Machine-learning estimates, not calculations

According to ML-estimated r2SCAN+rVV10, Ta₂AlC(0001) on a RbYS₂(11-20) substrate (remark: this method failed a lab check: work of separation) has a work of separation of 1.6 J/m².
At the ML-estimated r2SCAN+rVV10 level, AuSn(0001) on a Ta₂C(0001) substrate shows a work of separation of 3.5 J/m².
According to ML-estimated r2SCAN+rVV10, MgTi₂O₅(110) on a ScAlCO(01-12) substrate has a work of separation of 1.1 J/m².
According to ML-estimated r2SCAN+rVV10, Sr₂SnS₄(010) on a CuGaTe₂(110) substrate has a work of separation of 0.6 J/m².
According to ML-estimated r2SCAN+rVV10, Pt(110) on a K₂PdCl₄(001) substrate (remark: this method failed a lab check: work of separation) has a work of separation of 0.8 J/m².
At the ML-estimated r2SCAN+rVV10 level, As(0001) on a Co₂Si(001) substrate shows a work of separation of 1.6 J/m².
According to ML-estimated r2SCAN+rVV10, FeRh(110) on a PtSi(101) substrate has a work of separation of 3.3 J/m².
According to ML-estimated r2SCAN+rVV10, NdCd(100) on an Ag₂BaS₂(0001) substrate (remark: this method failed a lab check: work of separation) has a work of separation of 2 J/m².
At the ML-estimated r2SCAN+rVV10 level, Nb₄AlC₃(0001) on a HfB₁₂(100) substrate shows a work of separation of 4.8 J/m².
According to ML-estimated r2SCAN+rVV10, Ta₂C(0001) on a FeNi₃(111) substrate has a work of separation of 5.2 J/m².
At the ML-estimated r2SCAN+rVV10 level, Fm-3m Pt(100) on P63/mmc Cd(10-11) shows a work of separation of 3.8 J/m².
At the ML-estimated r2SCAN+rVV10 level, Mg(0001) on Y2Si2O7(110) (thortveitite structure) (remark: this method failed a lab check: a work of adhesion's change between two substrates) shows a work of separation of 0.8 J/m².